Predictions of a model fitted to DFT for real and hypothetical materials (not calculations)

In3AsSe3 in Cm, at 300 K | ML-r²SCAN+rVV10 | upper cut-off frequency enclosing 90% of the integrated spectral thermal conductivity κ(ω) 77 cm⁻¹
Cs5GeAs3 in Pnma, at 300 K | ML-r²SCAN | upper cut-off frequency enclosing 90% of the integrated spectral thermal conductivity κ(ω) 67 cm⁻¹
NiSn(CoO3)2 in R-3, at 300 K | ML-r²SCAN+U | upper cut-off frequency enclosing 90% of the integrated spectral thermal conductivity κ(ω) 203 cm⁻¹
ordered AlSb0.5P0.5 in P-4m2, at 300 K | ML-r²SCAN+rVV10 | upper cut-off frequency enclosing 90% of the integrated spectral thermal conductivity κ(ω) 123 cm⁻¹
NiAl2O4 in P63, at 300 K | ML-r²SCAN | upper cut-off frequency enclosing 90% of the integrated spectral thermal conductivity κ(ω) 232 cm⁻¹
Li3GaSe3 in Pnma, at 300 K | ML-r²SCAN | upper cut-off frequency enclosing 90% of the integrated spectral thermal conductivity κ(ω) 80 cm⁻¹
VFe6Co2Sn3O20 in Pm, at 300 K | ML-r²SCAN+U | upper cut-off frequency enclosing 90% of the integrated spectral thermal conductivity κ(ω) 172 cm⁻¹
ZrF4 in P42/m, at 300 K | ML-r²SCAN | upper cut-off frequency enclosing 90% of the integrated spectral thermal conductivity κ(ω) 204 cm⁻¹